# Surrogate-model predictions (not calculations)

Task: estimate the ML-r²SCAN result for Ba3Pd12Ga in P4/mmm.
Answer: resistivity–mean free path product along the worst axis 34 ×10⁻¹⁶ Ω m²

Task: estimate the ML-r²SCAN result for Rh16Al12Si in Cm.
Answer: resistivity–mean free path product along the worst axis 21 ×10⁻¹⁶ Ω m²

Q: What does ML-r²SCAN give for NbSbGa in Cmcm?
A: The resistivity–mean free path product along the worst axis is 40 ×10⁻¹⁶ Ω m².

Task: estimate the ML-r²SCAN result for Ca3Pd3Ge2 in Cmcm.
Answer: resistivity–mean free path product along the worst axis 60 ×10⁻¹⁶ Ω m²

Q: What does ML-r2SCAN+rVV10 give for La2Ir2S in P6_3/mmc?
A: The resistivity–mean free path product along the worst axis is 155 ×10⁻¹⁶ Ω m².

Task: estimate the ML-r²SCAN result for LaSrGa in I4mm.
Answer: resistivity–mean free path product along the worst axis 70 ×10⁻¹⁶ Ω m²

Q: What does ML-r2SCAN+rVV10 give for Ba6Ag2In in R3m?
A: The resistivity–mean free path product along the worst axis is 70 ×10⁻¹⁶ Ω m².

Task: estimate the ML-r²SCAN result for Ca3Sn9Ga2 in Immm.
Answer: resistivity–mean free path product along the worst axis 23 ×10⁻¹⁶ Ω m²

Task: estimate the ML-r²SCAN result for CoPdAl2 in P4/mmm.
Answer: resistivity–mean free path product along the worst axis 13 ×10⁻¹⁶ Ω m²

Task: estimate the ML-r²SCAN result for MgZr4Ni5 in P4/mmm.
Answer: resistivity–mean free path product along the worst axis 21 ×10⁻¹⁶ Ω m²

Task: estimate the ML-r²SCAN result for Ag5Fe4Ga2 in C2/m.
Answer: resistivity–mean free path product along the worst axis 20 ×10⁻¹⁶ Ω m²

Q: What does ML-r²SCAN give for ordered Y3Ga1.5Al0.5 in P2_1/m?
A: The resistivity–mean free path product along the worst axis is 65 ×10⁻¹⁶ Ω m².

Task: estimate the ML-r²SCAN result for RuNi5Pt2 in C2/m.
Answer: resistivity–mean free path product along the worst axis 11 ×10⁻¹⁶ Ω m²

Q: What does ML-r²SCAN give for CaCr6Sn in I4/mmm?
A: The resistivity–mean free path product along the worst axis is 95 ×10⁻¹⁶ Ω m².

Q: What does ML-r²SCAN give for GaNi2Ru in P4/mmm?
A: The resistivity–mean free path product along the worst axis is 11 ×10⁻¹⁶ Ω m².

Q: What does ML-r²SCAN give for Sc3Ni2RhMg3 in P-62m?
A: The resistivity–mean free path product along the worst axis is 19 ×10⁻¹⁶ Ω m².